Estimates for ideal, clean interfaces

| Crystal | Theory | Remark | Result |
|---|---|---|---|
| cubic TiIr₃(111)/orthorhombic LaGaO₃(110) junction | surrogate r2SCAN+rVV10 | this method failed a lab check: work of separation | ideal work of separation (W_sep) 1.9 J/m2 |
| monoclinic MoTe₂(001)/hexagonal Dy(0001) junction | surrogate r2SCAN+rVV10 | - | ideal work of separation (W_sep) 1.93 J/m2 |
| monoclinic MoO₂(100)/face-centered cubic Au(100) junction | surrogate r2SCAN+rVV10 | - | ideal work of separation (W_sep) 1.12 J/m2 |
| Mg(0001) bonded to RhSi(001) (FeSi structure) | surrogate r2SCAN+rVV10 | this method has passed no lab check, and failed one on pairs that react | separation work 2.15 J/m2 |
| tetragonal WB(001)/cubic ZrIr₃(100) junction | surrogate r2SCAN+rVV10 | - | ideal work of separation (W_sep) 5.39 J/m2 |
| Au(001) on Si-ended Ti3SiC2(0001) (312 MAX structure) | surrogate r2SCAN+rVV10 | this method has passed no lab check, and failed one on pairs that react | separation work 2.68 J/m2 |
| columbite-type MgNb₂O₆(100)/polar orthorhombic ZrO₂(210) junction | surrogate r2SCAN+rVV10 | - | ideal work of separation (W_sep) 2.07 J/m2 |
| Ta(110) bonded to V₂C(110) (ζ-Fe2N structure) | surrogate r2SCAN+rVV10 | this method has passed no lab check, and failed one on pairs that react | separation work 4.71 J/m2 |
| hexagonal Hf(101̄1)/CaF2-type NiSi₂(111) junction | surrogate r2SCAN+rVV10 | - | ideal work of separation (W_sep) 3.63 J/m2 |
| P63/mmc ZrNi3(0001) on R-3m Ba3Nb2O8(0001) | surrogate r2SCAN+rVV10 | this method failed a lab check: work of separation | ideal work of separation (W_sep) 0.93 J/m2 |
| B32 LiGa(110)/Fe2P-type Pd₂Si(112̄1) junction | surrogate r2SCAN+rVV10 | - | ideal work of separation (W_sep) 2.13 J/m2 |
| cubic CuCl(100)/zinc-blende BN(100) junction | surrogate r2SCAN+rVV10 | - | ideal work of separation (W_sep) 1.22 J/m2 |
| W(110) bonded to SnO2-ended BaSnO₃(001) (cubic perovskite structure) | surrogate r2SCAN+rVV10 | this method failed a lab check: a work of adhesion's change between two substrates | separation work 2.64 J/m2 |
| cubic HfO₂(110)/matlockite-type CaHBr(001) junction | surrogate r2SCAN+rVV10 | - | ideal work of separation (W_sep) 0.3 J/m2 |
| Pmn21 WTe2(001) on R-3m NiBr2(0001) | surrogate r2SCAN+rVV10 | this method failed a lab check: work of separation | ideal work of separation (W_sep) 0.27 J/m2 |
| cubic YPt₃(100)/tetragonal Ba₄Sb₂O(001) junction | surrogate r2SCAN+rVV10 | this method failed a lab check: work of separation | ideal work of separation (W_sep) 1.81 J/m2 |